Estimated by a model fitted to DFT

Au(001) deposited on BaF₂(111) by estimated r2SCAN+rVV10 (remark: this method failed a lab check: a work of adhesion's change between two substrates) → work of separation 0.5 J/m²
cubic LaCd(100)/hexagonal SrPd₅(0001) interface by estimated r2SCAN+rVV10 → work of separation 4 J/m²
face-centered cubic Rh(110)/hexagonal TlInS₂(101̄0) interface by estimated r2SCAN+rVV10 (remark: this method failed a lab check: work of separation) → work of separation 2.2 J/m²
Fm-3m ThP(100) on R-3m RbHoS2(0001) by estimated r2SCAN+rVV10 (remark: this method failed a lab check: work of separation) → work of separation 0.2 J/m²
P213 PdGa(100) on Fd-3m Ge(111) by estimated r2SCAN+rVV10 (remark: this method failed a lab check: work of separation) → work of separation 1.9 J/m²
rhombohedral Bi₂GeTe₄(0001)/cubic Ar(111) interface by estimated r2SCAN+rVV10 → work of separation 0.2 J/m²
Pm-3m ZrRu(100) on P212121 GeF2(011) by estimated r2SCAN+rVV10 (remark: this method failed a lab check: work of separation) → work of separation 3 J/m²
I4/mmm TiAl3(001) on Im-3m K(100) by estimated r2SCAN+rVV10 → work of separation 0.9 J/m²
P42/mnm Ti2N(110) on F-43m NiMnSb(111) by estimated r2SCAN+rVV10 → work of separation 3.6 J/m²
Fd-3m Si(110) on Cmcm AgCuS(110) by estimated r2SCAN+rVV10 → work of separation 1.6 J/m²
Fm-3m Ag(100) on Pmmn Cu3Sn(100) by estimated r2SCAN+rVV10 → work of separation 2.1 J/m²
Ag(001) deposited on CoSi₂(110) by estimated r2SCAN+rVV10 (remark: this method has passed no lab check, and failed one on pairs that react) → work of separation 2.3 J/m²